Rough figures, taken from calculations and perturbed at random.

Approximate DFT-r2SCAN puts the segregation energy normalized by the number of defects for a Σ11(113) grain boundary in rhodium with boron occupying interstitial position 1 at about -0.6 eV.
Approximate r2SCAN (Ansatz, on a learned potential's structure, grain ang: 14, mesh ang: 32, relaxed ang: 10) puts the segregation energy normalized by the number of defects for a Σ13(320) grain boundary in Mo with its roomy atom taken out and its tight atom taken out at about -1.66 eV.
Approximate DFT-r2SCAN segregation energy normalized by the number of defects for the Ru (11-23) grain boundary (structure 2) with S at interstitial site 2: -2.2 eV.
Within approximate DFT-r2SCAN, the segregation energy normalized by the number of defects for the C-doped Cu Σ5(210) GB (interstitial site 1 + loose-site substitution + tight-site vacancy) comes to about -1.13 eV.
The approximate DFT-r2SCAN functional places the segregation energy normalized by the number of defects for the (20-21) ruthenium grain boundary containing a substitutional carbon impurity at its compact site at about 0.0 eV.
In the approximate DFT-r2SCAN description of the Cu Σ19(116) GB with S_i at site 1, S_Cu at the loose site and V_Cu at the tight site, the segregation energy normalized by the number of defects is -0.77 eV.
In the approximate DFT-r2SCAN description of a Σ3(112) Mo GB with C inserted in cavity 2, the segregation energy normalized by the number of defects is -1.5 eV.
